Crystal; Space group; Method; Result
BaCu3S3; R-3; ML-DFT (r2SCAN); plasma frequency 2.0 eV
HfS₈Si₃; No. 152; ML-r2SCAN+rVV10; formation energy from the elements -0.9 eV/atom